Estimates for ideal, clean interfaces

{"compound": "LaPO4(001)–Nb(110) interface", "method": "ML-r2SCAN+rVV10", "remark": "this method failed a lab check: a work of adhesion's change between two substrates", "work of separation [J/m²]": 1.18}
{"compound": "SiC(111)B (F-43m) on a MgRh2O4(111) substrate", "method": "ML-r2SCAN+rVV10", "work of separation [J/m²]": 3.02}
{"compound": "ZnCN2(110) on a KZnF3(110) substrate", "method": "ML-r2SCAN+rVV10", "work of separation [J/m²]": 0.63}
{"compound": "BeF2(10-10) on a ScTaO4(010) substrate", "method": "ML-r2SCAN+rVV10", "work of separation [J/m²]": 1.6}
{"compound": "P42/mnm TaO2(110) on P6/mmm NbAu2(10-10)", "method": "ML-r2SCAN+rVV10", "work of separation [J/m²]": 3.08}
{"compound": "Pm-3m Rb3AuO(100) on Cm InGa3N4(010) [wurtzite (11-20)]", "method": "ML-r2SCAN+rVV10", "work of separation [J/m²]": 1.01}
{"compound": "Ti(0001) on a CoGa(110) substrate", "method": "ML-r2SCAN+rVV10", "work of separation [J/m²]": 4.51}
{"compound": "Al(001) on TiO2(001) (anatase structure)", "method": "ML-r2SCAN+rVV10", "remark": "this method failed a lab check: a work of adhesion's change between two substrates", "work of separation [J/m²]": 1.17}
{"compound": "Ta(110) on a NbPd3(101) substrate", "method": "ML-r2SCAN+rVV10", "work of separation [J/m²]": 4.45}
{"compound": "P63/mmc Tm(0001) on F-43m BeS(111)B", "method": "ML-r2SCAN+rVV10", "remark": "this method failed a lab check: work of separation", "work of separation [J/m²]": 2.09}
{"compound": "Fm-3m Ag(110) on Im-3m Nb(110)", "method": "ML-r2SCAN+rVV10", "work of separation [J/m²]": 2.9}
{"compound": "Nb2AlC(0001) on a Ti(10-11) substrate", "method": "ML-r2SCAN+rVV10", "work of separation [J/m²]": 4.59}
{"compound": "Im-3m V(110) on Ia-3 Y2O3(110)", "method": "ML-r2SCAN+rVV10", "remark": "this method failed a lab check: work of separation", "work of separation [J/m²]": 1.88}
{"compound": "CoAl(110) on an Au(110) substrate", "method": "ML-r2SCAN+rVV10", "work of separation [J/m²]": 3.14}
{"compound": "Pt(100) on a MgCO3(10-14) substrate", "method": "ML-r2SCAN+rVV10", "remark": "this method failed a lab check: work of separation", "work of separation [J/m²]": 0.57}
{"compound": "Ti2Se(110) on a Ni2Si(100) substrate", "method": "ML-r2SCAN+rVV10", "work of separation [J/m²]": 3.83}
{"compound": "Imm2 SrSi6N8(100) on I-42m Ag2BaGeS4(001)", "method": "ML-r2SCAN+rVV10", "work of separation [J/m²]": 1.34}
{"compound": "Al-terminated AlB2(0001)–Ce(111) interface", "method": "ML-r2SCAN+rVV10", "remark": "this method has passed no lab check, and failed one on pairs that react", "work of separation [J/m²]": 2.4}
{"compound": "NdZn(110) on a Mo3B2(201) substrate", "method": "ML-r2SCAN+rVV10", "work of separation [J/m²]": 3.39}
{"compound": "Ru(0001) on a La2O2S(0001) substrate", "method": "ML-r2SCAN+rVV10", "remark": "this method failed a lab check: work of separation", "work of separation [J/m²]": 1.37}
{"compound": "CuAl2(110) on a BaZrO3(100) substrate", "method": "ML-r2SCAN+rVV10", "remark": "this method failed a lab check: work of separation", "work of separation [J/m²]": 1.39}
{"compound": "P6/mmm HfB2(10-11) on P213 RhSi(110)", "method": "ML-r2SCAN+rVV10", "work of separation [J/m²]": 2.92}
{"compound": "PtSn2(110) on a VB2(10-12) substrate", "method": "ML-r2SCAN+rVV10", "work of separation [J/m²]": 2.43}
{"compound": "ZrTe3(001) on a GaSb(100) substrate", "method": "ML-r2SCAN+rVV10", "remark": "this method failed a lab check: work of separation", "work of separation [J/m²]": 0.39}
{"compound": "Fm-3m Yb(111) on C2/c Bi2Ti4O11(201)", "method": "ML-r2SCAN+rVV10", "remark": "this method failed a lab check: work of separation", "work of separation [J/m²]": 2.36}
{"compound": "NbPd3(101) on a MgI2(0001) substrate", "method": "ML-r2SCAN+rVV10", "remark": "this method failed a lab check: work of separation", "work of separation [J/m²]": 0.67}
{"compound": "NiAs(10-10) on a Ca2Ge(100) substrate", "method": "ML-r2SCAN+rVV10", "remark": "this method failed a lab check: work of separation", "work of separation [J/m²]": 1.68}
{"compound": "P42/mnm MgF2(101) on I-4 InPS4(100)", "method": "ML-r2SCAN+rVV10", "work of separation [J/m²]": 0.22}
{"compound": "TaP(001) on a Na(110) substrate", "method": "ML-r2SCAN+rVV10", "work of separation [J/m²]": 1.5}
{"compound": "K(110) on a GaF3(01-12) substrate", "method": "ML-r2SCAN+rVV10", "remark": "this method failed a lab check: work of separation", "work of separation [J/m²]": 1.51}
{"compound": "B-terminated AlB2(0001)–Ag(001) interface", "method": "ML-r2SCAN+rVV10", "remark": "this method has passed no lab check, and failed one on pairs that react", "work of separation [J/m²]": 2.05}
{"compound": "PtGe(011) on a NiSi2(110) substrate", "method": "ML-r2SCAN+rVV10", "work of separation [J/m²]": 1.66}